{"compound": "C11H6ClMnO4S", "space_group": "P-1", "method": "ML-r²SCAN+rVV10", "average electron effective mass [mₑ]": 9.8}
{"compound": "LiCaAlF6·H2O", "space_group": "P21/c", "method": "ML-DFT (r2SCAN)", "average electron effective mass [mₑ]": 0.59}
{"compound": "BaLaAuTe3", "space_group": "P21/m", "method": "ML-r²SCAN+rVV10", "average electron effective mass [mₑ]": 0.42}
{"compound": "C13H23N3O3", "space_group": "P1", "method": "ML-r²SCAN+rVV10", "average electron effective mass [mₑ]": 6.9}
{"compound": "CsBC3IF9", "space_group": "P213", "method": "ML-DFT (r2SCAN)", "average electron effective mass [mₑ]": 14.1}
{"compound": "RbFrHgCl4", "space_group": "P21/m", "method": "ML-r²SCAN+rVV10", "average electron effective mass [mₑ]": 0.61}
{"compound": "CaY2Se2F4", "space_group": "I4/mmm", "method": "ML-DFT (r2SCAN)", "average electron effective mass [mₑ]": 0.51}
{"compound": "Ba2Mg3O5", "space_group": "Immm", "method": "ML-DFT (r2SCAN)", "average electron effective mass [mₑ]": 0.58}
{"compound": "Ba5Li7Tl7Sb3Cl29", "space_group": "C2/m", "method": "ML-r²SCAN+rVV10", "average electron effective mass [mₑ]": 1.17}
{"compound": "C6H7AuN4", "space_group": "P-1", "method": "ML-HSE06 with spin-orbit coupling where it matters, over all directions", "average electron effective mass [mₑ]": 1.54}
{"compound": "FrCaCoF6", "space_group": "Imma", "method": "ML-r²SCAN+U", "average electron effective mass [mₑ]": 23.2}
{"compound": "C10H10ClN3O2S", "space_group": "P-1", "method": "ML-r²SCAN+rVV10", "average electron effective mass [mₑ]": 7.2}